Surrogate-model predictions (not first-principles results).

With ML-HSE06, we obtain for Ba₁₂Ca₁₂GeWO₃₇ (P3̄) an estimated smallest direct gap including spin–orbit coupling (SOC) of 3.60 eV.
With ML-HSE06, we obtain for the thorium cobalt phosphide ThCoP (F4̄3m) an estimated smallest direct gap including spin–orbit coupling (SOC) of 1.44 eV.